Surrogate-model predictions

* Fm-3m ScS(100) on I4/mmm ZrH2(101): ML-estimated r2SCAN+rVV10 work of separation 0.9 J/m²
* Pd(110) [Fm-3m] on HoMg(110) [Pm-3m]: ML-estimated r2SCAN+rVV10 work of separation 4.5 J/m²
* Pt2Te3(0001) [R-3m] on MoP(0001) [P-6m2]: ML-estimated r2SCAN+rVV10 work of separation 2.4 J/m²
* NbPd3(112) [I4/mmm] on Er(10-10) [P63/mmc]: ML-estimated r2SCAN+rVV10 work of separation 3.5 J/m²
* YZn(111) [Pm-3m] on Ca(111) [Fm-3m]: ML-estimated r2SCAN+rVV10 work of separation 1.6 J/m²
* Ir(001) on Ti2N(111): ML-estimated r2SCAN+rVV10 (remark: this method has passed no lab check, and failed one on pairs that react) work of separation 4.7 J/m²
* Im-3m Nb(100) on I4/mmm PbF4(001): ML-estimated r2SCAN+rVV10 (remark: this method failed a lab check: work of separation) work of separation 6.7 J/m²
* Zr(10-11) [P63/mmc] on Ag2SeO4(001) [Fddd]: ML-estimated r2SCAN+rVV10 (remark: this method failed a lab check: work of separation) work of separation 6.8 J/m²
* ZrNi3(10-10) [P63/mmc] on Ti(10-11) [P63/mmc]: ML-estimated r2SCAN+rVV10 work of separation 4.9 J/m²
* BaO2(001) [I4/mmm] on SrNb2O6(010) [P21/c]: ML-estimated r2SCAN+rVV10 work of separation 0.7 J/m²
* Ca2SiO4(100) [Pnma] on ScAlN2(110) [Pmc21] [wurtzite (10-10)]: ML-estimated r2SCAN+rVV10 work of separation 2.1 J/m²
* Pt(100) [Fm-3m] on ZnTe(110) [F-43m]: ML-estimated r2SCAN+rVV10 (remark: this method failed a lab check: work of separation) work of separation 2.2 J/m²
* TiSe(10-10) [P63/mmc] on LiTl(100) [Pm-3m]: ML-estimated r2SCAN+rVV10 work of separation 1 J/m²
* Cmcm TaB(111) on C2/m Al2O3(100): ML-estimated r2SCAN+rVV10 (remark: this method failed a lab check: work of separation) work of separation 1.2 J/m²
* K(110) on ZrO2(001) (tetragonal zirconia structure): ML-estimated r2SCAN+rVV10 (remark: this method failed a lab check: a work of adhesion's change between two substrates) work of separation 0.7 J/m²
* BaMoO3(100) [Pm-3m] on InGaN2(100) [Pmc21] [wurtzite (11-20)]: ML-estimated r2SCAN+rVV10 (remark: this method failed a lab check: work of separation) work of separation 2.6 J/m²
* P4/mmm MnPt(001) on Pm-3m SrHg(100): ML-estimated r2SCAN+rVV10 work of separation 2.6 J/m²
* SrMg(111) [Pm-3m] on YbIn(111) [Pm-3m]: ML-estimated r2SCAN+rVV10 work of separation 2 J/m²
* Hf5Ge3(10-10) [P63/mcm] on Ta4AlC3(0001) [P63/mmc]: ML-estimated r2SCAN+rVV10 work of separation 4.3 J/m²
* Bi(0001) [R-3m] on XeF2(101) [I4/mmm]: ML-estimated r2SCAN+rVV10 (remark: this method failed a lab check: work of separation) work of separation 0.2 J/m²
* Nb2C(011) [Pnma] on Cr3C2(100) [Pnma]: ML-estimated r2SCAN+rVV10 work of separation 4.5 J/m²
* W2C(010) [Pbcn] on MoSi2(110) [I4/mmm]: ML-estimated r2SCAN+rVV10 work of separation 4.6 J/m²
* I-42m Ag2ZnSnS4(001) on Pm-3m K3AuO(100): ML-estimated r2SCAN+rVV10 work of separation 0.9 J/m²
* Tm(10-10) [P63/mmc] on SrMoO4(001) [I41/a]: ML-estimated r2SCAN+rVV10 (remark: this method failed a lab check: work of separation) work of separation 2.2 J/m²
* Cmcm ZrSi2(001) on P4/mmm TaRu(101): ML-estimated r2SCAN+rVV10 work of separation 4 J/m²
* VIr3(100) [Pm-3m] on Re(10-11) [P63/mmc]: ML-estimated r2SCAN+rVV10 work of separation 7 J/m²
* NiAl(110) [Pm-3m] on BaMgF4(010) [Cmc21]: ML-estimated r2SCAN+rVV10 (remark: this method failed a lab check: work of separation) work of separation 0.7 J/m²
* TiAl(101) [P4/mmm] on NaInSe2(11-20) [R-3m]: ML-estimated r2SCAN+rVV10 (remark: this method failed a lab check: work of separation) work of separation 1.8 J/m²
* CoSi2(110) [Fm-3m] on MnIr(110) [P4/mmm]: ML-estimated r2SCAN+rVV10 work of separation 4.4 J/m²
* I4/mcm Nb5Ge3(110) on Pnma NiGe(001): ML-estimated r2SCAN+rVV10 work of separation 3.2 J/m²
* Pb(110) [Fm-3m] on Nb5Si3(100) [I4/mcm]: ML-estimated r2SCAN+rVV10 work of separation 2.3 J/m²
* Tl(0001) [P63/mmc] on SrS2(001) [I4/mcm]: ML-estimated r2SCAN+rVV10 (remark: this method failed a lab check: work of separation) work of separation 0.4 J/m²